Task: estimate the ML-r2SCAN, quasi-harmonic to first order result for LiLa2KAs2O8F2 in P21.
Answer: r²SCAN orientation-averaged coefficient of linear thermal expansion at 300 K 14.3 10⁻⁶/K

Task: estimate the ML-r2SCAN, quasi-harmonic to first order result for CeMn7Co2Si2C2 in R-3m.
Answer: r²SCAN orientation-averaged coefficient of linear thermal expansion at 300 K 10.4 10⁻⁶/K

Task: estimate the ML-r2SCAN meta-GGA result for Al3GaAg4Se6O2 in I-42d.
Answer: average linear thermal expansion coefficient at 300 K 6.6 10⁻⁶/K

Q: What does ML-r2SCAN+rVV10 give for PuZn3As3 in R-3?
A: The average linear thermal expansion coefficient at 300 K is 12.6 10⁻⁶/K.

Task: estimate the ML-r2SCAN+rVV10, quasi-harmonic to first order result for Hf$_4$MgC$_5$ in Immm, no. 71.
Answer: r²SCAN orientation-averaged coefficient of linear thermal expansion at 300 K 6.3 10⁻⁶/K

Q: What does ML-r2SCAN, quasi-harmonic to first order give for TaMg$_5$N$_4$ in P2/c, no. 13?
A: The r²SCAN orientation-averaged coefficient of linear thermal expansion at 300 K is 10.0 10⁻⁶/K.

Q: What does ML-r2SCAN meta-GGA give for BPO3 in R3?
A: The average linear thermal expansion coefficient at 300 K is 11.0 10⁻⁶/K.

Task: estimate the ML-r2SCAN+rVV10 result for Hg$_4$Te$_3$O in P$\bar{4}$3m, no. 215.
Answer: average linear thermal expansion coefficient at 300 K 7.0 10⁻⁶/K